Predictions of a model fitted to DFT (not simulated directly)

Calculations on paired Pd-on-Te and Te-on-Pd antisites in Pd₃Te₄ in C2/m (charge: 0) with ML-r2SCAN yield a defect formation energy E_form of a closely spaced antisite pair of 1.86 eV.
With ML-HSE06, we obtain for VMg₃Cl₈ in R3̄m a predicted electronic band gap of 4.53 eV.